Surrogate-model predictions for real and hypothetical materials (not calculations)

At the ML-r²SCAN+rVV10 level, non-crystalline ZnSbTeS (atomic ratio Zn:Sb:Te:S = 33:6:46:15) (remark: a learned potential made the glass) shows a Young's modulus of 29.4 GPa. According to ML-r²SCAN+rVV10 with HSE06 band edges, I4/mmm NbGa3(112) on Pnma YScO3(100) (remark: this method failed a lab check) has an electron barrier of 2.50 eV.